Estimated by a model fitted to DFT

Calculations on BiOBr(001) on AlInAs2(100) [zincblende (110)] with estimated r²SCAN+rVV10 yield a work of separation of 0.19 J/m².

With estimated r²SCAN+rVV10, we obtain for R32 Ni3S2(10-11) on Fm-3m MgO(100) (remark: this method failed a lab check: work of separation) a work of separation of 0.78 J/m².